| Formula | Space group | Theory | Remark | Result |
|---|---|---|---|---|
| tetragonal Co3 Rh12 Ru1 W3 Zn13 | P4/mmm | ML-DFT-r2SCAN | - | longitudinal sound velocity 5.26 km s⁻¹ |
| hexagonal In1 Sr1 Zn1 | P-6m2 | ML-DFT-r2SCAN | probably metallic, and in good metals electrons carry most of the heat | minimum lattice thermal conductivity 0.488 W m⁻¹ K⁻¹ |